Machine-learning estimates, not calculations

| compound | system | functional | remark | transition level above valence band (+4/+3) [eV] |
|---|---|---|---|---|
| ferroelectric orthorhombic hafnium oxide | pair made of a beryllium interstitial and a nickel interstitial | surrogate HSE06 | shallow levels aren't counted | 2.12 |